Estimates, from a fitted model

For each compound: ML-estimated linear thermal expansion coefficient [ppm/K]; ML-estimated thermal conductivity [W/(m K)]; ML-estimated bulk modulus [gigapascals]
Rh0.6Mo0.4: 7.7 27.6 279
Ga2Al: 20.4 74 66
Co3SnC2: 9.7 9.4 202
CaRe4O6 (space group P4/mmm): 7.1 5.6 214
Dy2CS: 9.9 10.5 116
TbZr2Mn4Sn6: 14.6 6.4 92
OsO3: 2.5 70 188
Sr3PO6: 12.6 1.82 98
Hg3N2: 18.8 3.06 59
PRuSb: 8.1 14.0 144
Ca(HN)2: 17.6 7.9 33.9
CsPrO2: 13.4 1.68 72
GdYbO3: 8.4 3.67 150
NiB2: 8.6 49.6 241
K0.95Ho0.05: 61.2 61 3.66
NaAuO2: 20.9 5.1 67
ErSr4B3O10: 9.7 1.56 81
Ba4SnAs4: 14.3 0.84 36.3
K6ZnSn2: 38.5 0.79 13.6
BaCuSb: 15.3 2.58 49.1
Rb2NaRhCl6: 34.3 0.85 23.0
Co2S3O12 (space group #167): 10.3 4.38 54
SmS13: 21.6 1.27 13.6
O13N2: 34.9 2.17 9.7